Estimates, from a fitted model

For each compound: ML-estimated volume per atom [Å³]; ML-estimated melting temperature T_m [kelvins]; ML-estimated highest Raman-active frequency [cm⁻¹]
HoAs0.8V0.2S is 20.0 1800 322
Ca2FeAsPO3 is 14.97 1600 729
Cs3SnBr5 is 42.0 800 135
LaH4C6N2O7 (C2/c) is 11.29 670 3059
BaH6C6O4 (C2/c) is 10.71 540 3288
Sr0.96Ba0.04I2 is 41.5 910 123
Fe7Ag2O3 is 12.06 1300 482
Mn2.91Pd0.09P (I-4) is 12.49 1300 419
KSiAsO5 is 13.22 1300 1090
CaNdCo2O6 is 10.56 1700 673
SrPt6 is 17.97 2100 214
AgBrCaO is 20.6 1300 477
Na6PbCl8 is 24.8 810 217
Ti6Br4O2 is 18.37 1500 498
SbTeF8 is 15.95 480 692
SrSnSe2O6 (P21/c) is 15.81 1300 799
DyTe8H4C5 is 23.1 670 2250
EuPt6Rh12 is 15.11 2000 256
HgLa2O4 (Pnma) is 17.28 1800 612
Co6V23 (Fm-3m) is 13.02 1600 300
MnAs3H10C2O7 is 10.97 520 2750
Lu2CoGe6 is 18.04 1300 266
La7PH3C3O16 is 13.85 1700 2224
RhGeSb is 18.88 1300 265
K5ReC5NClO4 is 19.30 860 2015
Al3ReO8 is 9.44 1800 945
CaCo2Sn2 is 19.70 1300 263
Nb3P3O11 is 12.54 1300 1112
Ag4SiS4 is 20.6 960 526
SrCdS2O6 (Pnma) is 14.62 1100 1054
Ba2CaLaCs2Ru2O12 is 16.40 1500 785
Rb3ScI6O18 is 17.07 820 822